Surrogate-model predictions

Calculations on the nearest-neighbour configuration of Al substituting for C and P on the C sublattice in 4H-SiC [P63mc] with estimated HSE06 yield a complex binding energy for total charge 0 of 0.33 eV.
Calculations on mobile interstitial Sc in charge state +3 in bulk 2H-WSe2 with surrogate r2SCAN yield a migration barrier of 1.41 eV.
Calculations on the Sn-on-Al substitution and the Cl-on-O substitution side by side in alpha-Al2O3 [R-3c] with estimated HSE06 yield a neutral complex dissociation energy of 3.39 eV.
With estimated HSE06, we obtain for a complex of substitutional C on the O site and Mo at a site normally held by Ga at nearest-neighbour separation in β-Ga2O3 a neutral-state association energy of 0.9 eV.
Calculations on a single P atom replacing As paired with one Ga atom in place of a host As atom at nearest-neighbour distance in zinc-blende GaAs with surrogate HSE06 yield a binding energy (positive if they attract) (Ga_As(+1) + P_As(0) → Ga_As–P_As(+1)) of 0.17 eV.
Calculations on a nearest-neighbor pair of I replacing an O atom and C substituting for O in α-quartz SiO2 with ML-HSE06 (remark: shallow levels aren't counted) yield an energy of the 0/-1 transition above the valence band top of 4.68 eV.
Calculations on substitutional Ti on the Ga site as a nearest neighbour of a vacancy on the In sublattice in crystalline InGaZnO4, with Ga and Zn ordered in rows with estimated HSE06 yield a binding energy (positive if they attract) (Ti_Ga(+1) + v_In(-3) → Ti_Ga–v_In(-2)) of 1.1 eV.
With ML-HSE06, we obtain for the N interstitial immediately neighbouring the F-on-O substitution in rutile GeO2 a binding energy (positive if they attract) (F_O(+1) + N_i(+3) → F_O–N_i(+4)) of -0.75 eV.